# Surrogate-model predictions for real and hypothetical materials (not first-principles results)

Formula	Space group	System	Functional	Result
Ba/AlSb(110) stack	-	-	ML-r²SCAN	interface energy per unit area -1.94 J/m²
HfRh2Ta	P4/mmm	(111) surface	ML-r²SCAN	r2SCAN-calculated adsorption energy E_ads for HCOO -3.44 eV
Ru (ruthenium)	P63/mmc	dilute-limit Ti incorporation	ML-r²SCAN	solution energy relative to the elemental solute -1.09 eV
NaPrS2SeSn	P3m1	-	ML-r2SCAN and r2SCAN+rVV10	static εr 30.2